Estimated by a model fitted to DFT

At the ML-predicted HSE level, the S–Lu complex (S_Si–Lu_Si) in zinc-blende Si0.5Ge0.5 (atomically ordered alloy) shows a binding energy of the complex for neutral pair from neutral constituents (positive if bound) of 1.15 eV.
At the ML-predicted HSE level, the Zn–Sn complex (Zn_Si–Sn_Si) in beta-Si3N4 shows a binding energy of the complex for Sn_Si^{0} + Zn_Si^{2-} ⇌ (Sn_Si–Zn_Si)^{2-} (positive if bound) of -0.04 eV.
At the estimated HSE level, Ag on C's site next to Ru on C's site in C (Fd-3m) shows a binding energy of the complex for Ag_C^{2-} + Ru_C^{+} ⇌ (Ag_C–Ru_C)^{-} (positive if bound) of 6.02 eV.
According to ML-predicted HSE, the N–F complex (N_i–F_O) in c-In2O3 has a binding energy of the complex for F_O^{+} + N_i^{-} ⇌ (F_O–N_i)^{0} (positive if bound) of 0.95 eV.
At the ML-predicted HSE level, the Ni–H complex (Ni_i–H_i) in 2H-WSe2 shows a binding energy of the complex for H_i^{0} + Ni_i^{0} ⇌ (H_i–Ni_i)^{0} (positive if bound) of 0.24 eV.
According to ML-estimated HSE, Nb on Ti's site next to interstitial Mn in anatase TiO2 (I41/amd) has a binding energy of the complex for Nb_Ti^{+} + Mn_i^{7+} ⇌ (Nb_Ti–Mn_i)^{8+} (positive if bound) of -0.63 eV.
According to surrogate HSE, the N–Ta complex (N_i–Ta_Sn) in rutile SnO2 has a binding energy of the complex for Ta_Sn^{+} + N_i^{+} ⇌ (Ta_Sn–N_i)^{2+} (positive if bound) of -0.01 eV.
At the ML-HSE level, the Cl–C complex (Cl_Te–C_Te) in ZnTe (F-43m, No. 216) shows a binding energy of the complex for EF at the CBM (positive if bound) of -0.21 eV.
At the ML-estimated HSE level, the Ge–Br complex (Ge_Ga–Br_O) in monoclinic Ga2O3 shows a binding energy of the complex for EF at midgap (positive if bound) of -0.73 eV.
At the ML-HSE level, the N–Mg complex (N_i–Mg_Ga) in zinc-blende GaAs shows a binding energy of the complex for neutral pair from neutral constituents (positive if bound) of 1.08 eV.
According to ML-predicted HSE, As on Hf's site next to Ba on Zr's site in HfZrO4 (Pc) (an ordered alloy) has a binding energy of the complex for As_Hf^{+} + Ba_Zr^{0} ⇌ (As_Hf–Ba_Zr)^{+} (positive if bound) of 1.13 eV.
According to surrogate HSE, the vacancy–Mg complex (V_Ga–Mg_Ga) in hexagonal GaN has a binding energy of the complex for Mg_Ga^{-} + V_Ga^{+} ⇌ (Mg_Ga–V_Ga)^{0} (positive if bound) of 0.56 eV.
According to surrogate HSE, the N–Nb complex (N_i–Nb_Al) in rhombohedral LaAlO3 has a binding energy of the complex for Nb_Al^{2+} + N_i^{-} ⇌ (Nb_Al–N_i)^{+} (positive if bound) of 1.11 eV.
According to ML-HSE, Mg on Hf's site next to Mn on Hf's site in monoclinic HfO2 (P21/c) has a binding energy of the complex for Mg_Hf^{0} + Mn_Hf^{+} ⇌ (Mg_Hf–Mn_Hf)^{+} (positive if bound) of 0.64 eV.
According to ML-estimated HSE, the Mn–Cd complex (Mn_i–Cd_Ga) in zinc-blende GaP (F-43m, No. 216) has a binding energy of the complex for neutral pair from neutral constituents (positive if bound) of 1.93 eV.
According to ML-HSE, a pair made of a vanadium interstitial defect and a S dopant on an O site in rutile GeO2 has a binding energy of the complex for EF at the CBM (positive if bound) of 0.37 eV.
At the ML-HSE level, the Zn–Ni complex (Zn_W–Ni_W) in 2H-WS2 (P6_3/mmc, No. 194) shows a binding energy of the complex for Ni_W^{-} + Zn_W^{-} ⇌ (Ni_W–Zn_W)^{2-} (positive if bound) of 0.28 eV.
According to surrogate HSE, Ag on Ga's site next to Sn on Ga's site in CuAu-I ordered InGaAs2 (P-4m2) (an ordered alloy) has a binding energy of the complex for Ag_Ga^{-} + Sn_Ga^{+} ⇌ (Ag_Ga–Sn_Ga)^{0} (positive if bound) of 0.28 eV.
According to estimated HSE, Cu on Al's site next to Si on Al's site in alpha-Al2O3 (R-3c) has a binding energy of the complex for Cu_Al^{2-} + Si_Al^{-} ⇌ (Cu_Al–Si_Al)^{3-} (positive if bound) of -0.03 eV.
According to ML-estimated HSE, the Mn–Mn complex (Mn_B–Mn_B) in c-BN has a binding energy of the complex for neutral pair from neutral constituents (positive if bound) of 1.41 eV.
At the estimated HSE level, the F–Cl complex (F_i–Cl_As) in zinc-blende AlAs (F-43m, No. 216) shows a binding energy of the complex for neutral pair from neutral constituents (positive if bound) of 2.14 eV.
According to ML-predicted HSE, the Ga–As complex (Ga_O–As_O) in wurtzite BeO has a binding energy of the complex for As_O^{+} + Ga_O^{+} ⇌ (As_O–Ga_O)^{2+} (positive if bound) of 3.13 eV.
At the ML-HSE level, the O–I complex (O_N–I_N) in wurtzite AlN shows a binding energy of the complex for EF at the VBM (positive if bound) of -0.77 eV.
According to surrogate HSE, the F–Cu complex (F_i–Cu_i) in 4H-SiC (P6_3mc, No. 186) has a binding energy of the complex for EF at midgap (positive if bound) of 0.92 eV.